A machine-learned model estimated all of the following values to approximate the stated functional; they are not calculations or measurements. Some random noise has been added.

In ML-r²SCAN+rVV10, the relaxed work of separation (impurity left on the energetically preferred surface) associated with lead(001)/lithium niobate (11-20) with 2.4e14 atoms/cm² of oxygen between film and substrate (remark: this method failed a lab check: a work of adhesion's change between two substrates) is 0.7 J/m2.
We report the ML-HSE06 E_bind (energy released on pairing) for neutral defects for the sodium–calcium complex (Na_i–Ca_Ge) in rutile germanium dioxide as about 3.9 eV.
The ML-r2SCAN work of separation (relaxed separated slabs minus the joined interface, per unit area, with the impurity on its preferred side) for the palladium(001)/rutile-type titanium dioxide (110) boundary decorated with titanium at a coverage of 3/4 ML (remark: not checked against measurements) is 3.5 J/m2.
Our ML-r²SCAN+rVV10 estimate of the relaxed interfacial work of separation for platinum(111) on β-gallia-type gallium oxide (100) with 4.7e14 atoms/cm² of nitrogen where the two meet (remark: this method failed a lab check: a work of adhesion's change between two substrates) is about 0.44 J/m2.
With ML-HSE06, the binding energy of the complex for neutral defects (positive means attraction) for tungsten at a substitutional site adjacent to tantalum in an interstitial position in diamond-cubic Ge (Fd-3m) is about 2.4 eV.
The incremental interstitial binding energy obtained with ML-HSE06 for one palladium atom in an interstitial position bound to the vacancy-centred B3V cluster in Si-I (remark: all defects neutral) is 3.64 eV.
